These calculated values have been blurred a little, so none is exact

A vacant silicon site next to a H_i interstitial in diamond cubic Si (Fd-3m) was studied in approximate HSE06, where its pair binding energy (v_Si(0) + H_i(-1) → v_Si–H_i(-1)) equals 2.52 eV.

Within approximate HSE06, the first-neighbour pair formed by one Ti atom in place of a host Si atom and Ge substituting for Si in 4H-SiC is found to have a complex binding energy for total charge -1 of 0.27 eV.

Within approximate HSE06, a complex of niobium on the tin site and a Zn_Sn substitution in rutile SnO2 (remark: the host may rearrange around Zn_Sn(+2)) is found to have a binding energy (positive if they attract) (Fermi level at the valence band's top) of -0.07 eV.

Within approximate HSE06, an extra O atom between lattice sites adjacent to Sn occupying one In site in bixbyite In2O3 is found to have a fixed-charge binding energy (q = +1) of 0.47 eV.

Mg replacing a Zn atom paired with a Zn_i interstitial in wurtzite ZnO (P63mc) was studied in approximate HSE06 (remark: Mg_Zn–Zn_i(+2) has rearranged away from the named sites), where its complex binding energy for total charge +2 equals 0.55 eV.

A complex of substitutional tin on the hafnium sublattice and a N_i interstitial in monoclinic HfO2 was studied in approximate HSE06 (remark: N_i can rearrange into a lower defect), where its binding energy (positive if they attract) (Sn_Hf(0) + N_i(-1) → Sn_Hf–N_i(-1)) equals 0.64 eV.

The nearest-neighbour configuration of Si at a site normally held by Ge and substitutional S on the Ge site in germanium was studied in approximate HSE06, where its binding energy of the pair in charge state 0 equals -0.01 eV.

Y in place of one Ca atom paired with a F_i interstitial in CaF2 (Fm-3m) was studied in approximate HSE06, where its stabilization energy of the pair in Y_Ca(+1) + F_i(-1) → Y_Ca–F_i(0) equals 0.58 eV.

In replacing a Cd atom next to a vacancy on the Cd site in sphalerite-type CdTe was studied in approximate HSE06, where its binding energy (positive if they attract) (In_Cd(+1) + v_Cd(-2) → In_Cd–v_Cd(-1)) equals 0.38 eV.

Within approximate HSE06, magnesium in place of one silicon atom beside a Hf_Si substitution in beta-Si3N4 (remark: some electrons of Hf_Si(-2) may be the host's own) is found to have a Fermi-level-dependent binding energy at the conduction band's bottom of -1.84 eV.

Within approximate HSE06, the nearest-neighbour configuration of O on the N sublattice and the Si-on-Al substitution in w-AlN is found to have a stabilization energy of the pair in O_N(-1) + Si_Al(+1) → O_N–Si_Al(0) of 1.11 eV.

Within approximate HSE06, a vacant O site immediately neighbouring one Hf atom in place of a host La atom in hexagonal La2O3 is found to have a binding energy (positive if they attract) (Fermi level at the conduction band's bottom) of 0.48 eV.

Ti on Hf's site next to a vacancy of O in hafnon, HfSiO4 was studied in approximate HSE06 (remark: some electrons of Ti_Hf–v_O(-3) may be the host's own), where its stabilization energy of the pair in Ti_Hf(-1) + v_O(-2) → Ti_Hf–v_O(-3) equals 0.48 eV.

An extra F atom between lattice sites with substitutional Ge on the Zr site as its nearest neighbour in monoclinic ZrO2 was studied in approximate HSE06 (remark: Ge_Zr–F_i can rearrange into a lower defect; F_i can rearrange into a lower defect), where its pair binding energy at total charge -1 equals 0.37 eV.

Within approximate HSE06, the Mg_Si-S_O complex in alpha-quartz SiO2 (P3221) (remark: the host may rearrange around Mg_Si(0)) is found to have an association energy for Mg_Si(0) + S_O(0) → Mg_Si–S_O(0) of 4.03 eV.

Within approximate HSE06, a vacancy of Hf next to interstitial H in HfZrO4 (Pc) (an ordered alloy) (remark: the host may rearrange around v_Hf–H_i(0); v_Hf(0) can rearrange into a lower defect; the host may rearrange around v_Hf(0); v_Hf can rearrange into a lower defect) is found to have a binding energy (positive if they attract) (between neutral defects) of 4.99 eV.

The O monovacancy next to the Al_Zn substitutional defect in InGaZnO4 (P2/m) (an ordered alloy) was studied in approximate HSE06, where its complex binding energy, Al_Zn(+1) + v_O(0) → Al_Zn–v_O(+1) equals -0.26 eV.

Within approximate HSE06, Mg on the Al sublattice as a nearest neighbour of an empty Al lattice site in rhombohedral LaAlO3 (R-3c) (remark: the host may rearrange around Mg_Al–v_Al(+2); the host may rearrange around v_Al(+2); a lower state of v_Al(+2) may be missing) is found to have a complex binding energy, Mg_Al(0) + v_Al(+2) → Mg_Al–v_Al(+2) of 1.04 eV.

Within approximate HSE06, Cl on Te's site next to a vacancy of Zn in ZnTe (F-43m) is found to have a reaction energy gain for Cl_Te(+1) + v_Zn(0) → Cl_Te–v_Zn(+1) of 0.76 eV.

A vacant arsenic site beside indium on the gallium site in zinc-blende GaAs was studied in approximate HSE06 (remark: v_As can rearrange into a lower defect), where its binding energy of the -1 complex equals 0.38 eV.

Within approximate HSE06, Ca in place of one Ga atom paired with Li at a Ga site in β-Ga2O3 is found to have a reaction energy gain for Ca_Ga(-1) + Li_Ga(+1) → Ca_Ga–Li_Ga(0) of 1.37 eV.

The first-neighbour pair formed by substitutional O on the N site and C substituting for B in bulk hexagonal BN was studied in approximate HSE06, where its binding energy (positive if they attract) (between neutral defects) equals 1.45 eV.

A Cl_O substitution next to the Al vacancy in α-Al2O3 was studied in approximate HSE06 (remark: Cl_O–v_Al(+3) can rearrange into a lower defect; Cl_O–v_Al can rearrange into a lower defect; v_Al(+2) can rearrange into a lower defect; the host may rearrange around v_Al(+2); v_Al can rearrange into a lower defect), where its binding energy (attraction positive) for Cl_O(+1) + v_Al(+2) → Cl_O–v_Al(+3) equals 2.34 eV.

Na on Mg's site next to Ti on Mg's site in MgO (Fm-3m) was studied in approximate HSE06, where its E_B (neutral) equals 5.07 eV.